Calculated results with some random noise added

zinc-blende BN, S_N-V_B pair
functional: approximate HSE06
binding energy (positive if they attract) (Fermi level at the valence band's top): 2 eV

bixbyite Sc2O3, W interstitial, q = +6
functional: approximate r2SCAN
remark: r2SCAN's barrier changed by -1.05 eV from the smaller supercell to the larger, so it may not be converged in the cell's size; In r2SCAN a form with the displaced host atom further from the guest, or the host further rearranged, lies up to 1.3 eV below the lowest compact form
activation energy for migration (in all three dimensions): 2.47 eV

rock-salt MgO, H at an interstitial site with the H_i defect as its nearest neighbour
functional: approximate HSE06
complex binding energy, H_i(+1) + H_i(+1) → H_i–H_i(+2): -0.24 eV

wurtzite GaN, Be substituting for Ga next to a Ga vacancy
functional: approximate HSE06
remark: Be_Ga–v_Ga(0) can rearrange into a lower defect; Be_Ga–v_Ga can rearrange into a lower defect
fixed-charge binding energy (q = 0): 0.52 eV

4H-SiC, Al_Si with a neighbouring V_Si in the -1 charge state, unpaired electrons: 2
functional: approximate HSE06
migration barrier (within the (0 0 1) plane): 4.99 eV

hcp Ru, Ru-site W with an adjacent Ru vacancy
functional: approximate r2SCAN
rate-limiting migration barrier (in all three dimensions): 2.63 eV

zinc-blende CdTe (space group F-43m), Cl on Te's site next to Na on Cd's site
functional: approximate HSE06
binding energy for Cl_Te(+1) + Na_Cd(-1) → Cl_Te–Na_Cd(0): 0.81 eV

zinc-blende GaAs (space group F-43m), substitutional Sn on the Ga site next to the Ga_As substitutional defect
functional: approximate HSE06
remark: Ga_As–Sn_Ga(0) can rearrange into a lower defect
neutral complex dissociation energy: 2.35 eV

polar orthorhombic HfO2, 1NN complex of the N-on-O substitution with a single Sc atom replacing Hf
functional: approximate HSE06
reaction energy gain for N_O(+3) + Sc_Hf(-1) → N_O–Sc_Hf(+2): 1.12 eV

B3 AlAs, one C atom in place of a host As atom with the O_As substitutional defect as its nearest neighbour
functional: approximate HSE06
stabilization energy of the pair in C_As(-1) + O_As(-1) → C_As–O_As(-2): 0.25 eV

CaF2 (space group Fm-3m), oxygen substituting for fluorine next to the fluorine vacancy
functional: approximate HSE06
pair binding energy for a Fermi level at the conduction band's bottom: -0.2 eV

monoclinic ZrO2 (space group P21/c), Ga in place of one Zr atom next to Mg in place of one Zr atom
functional: approximate HSE06
remark: the host may rearrange around Ga_Zr–Mg_Zr(0)
energy released by the reaction Ga_Zr(0) + Mg_Zr(0) → Ga_Zr–Mg_Zr(0): 1.34 eV

hafnon, HfSiO4, B on Si's site next to F on O's site
functional: approximate HSE06
+1/0 thermodynamic level (from VBM): 0.44 eV

wurtzite AlN, nearest-neighbor pair of O substituting for N and a Mg atom occupying an Al site
functional: approximate HSE06
binding energy (positive if they attract) (Mg_Al(0) + O_N(+1) → Mg_Al–O_N(+1)): 0.58 eV

germanium, Sn_Ge-F_i complex
functional: approximate HSE06
fixed-charge binding energy for Sn_Ge(0) + F_i(-1) → Sn_Ge–F_i(-1): 0.15 eV

YOF (space group R-3m), diffusing La interstitials in charge state +3, rhombohedral
functional: approximate r2SCAN
remark: In r2SCAN the search met a form with two or more host atoms on other elements' sites, 3.7 eV under the path's top
hopping barrier for long-range diffusion (within the (0 0 1) plane): 3.52 eV

crystalline InGaZnO4, with Ga and Zn ordered in rows, gallium at a zinc site paired with substitutional zinc on the gallium sublattice
functional: approximate HSE06
E_B (neutral): 2.25 eV

B4 ZnO, Ag in place of one Zn atom next to a missing Zn atom
functional: approximate HSE06
transition level above valence band (-2/-3): 2.43 eV

zinc-blende InP, P_In-V_In complex
functional: approximate HSE06
remark: P_In–v_In(+1) can rearrange into a lower defect; P_In–v_In can rearrange into a lower defect; v_In can rearrange into a lower defect
complex binding energy, P_In(+2) + v_In(-1) → P_In–v_In(+1): 1.12 eV

hexagonal La2O3, 1NN complex of Y occupying one La site with N at a site normally held by O
functional: approximate HSE06
remark: the host may rearrange around N_O–Y_La(+4); N_O(+4) may not be converged
binding energy (positive if they attract) (N_O(+4) + Y_La(0) → N_O–Y_La(+4)): 0.45 eV

β-Ga2O3, 1NN complex of substitutional Fe on the Ga site with substitutional C on the O site
functional: approximate HSE06
remark: the host may rearrange around C_O–Fe_Ga(+5); C_O–Fe_Ga(+5) may not be converged
transition level above valence band (+5/+3): 2.12 eV

Nb (space group Im-3m), diffusing He interstitials, bcc
functional: approximate r2SCAN
migration energy (in all three dimensions): 0.04 eV

quartz (SiO2) (space group P3221), Zr_Si-Na_i complex
functional: approximate HSE06
Fermi-level-dependent binding energy at the valence band's top: 0.22 eV

TaC (space group Fm-3m), Au on Ta moving with a neighbouring V_Ta, rock-salt
functional: approximate r2SCAN
migration energy (in all three dimensions): 3.88 eV